Machine-learning estimates for possibly hypothetical materials (not simulated directly):

Calculations on C11H14BrNO3S (P-1) with ML-r2SCAN+rVV10 yield a Young's modulus of 14.0 GPa.
With ML-r2SCAN+rVV10, we obtain for GeIn2Li2Se6 (Cc) a Young's modulus of 38.5 GPa.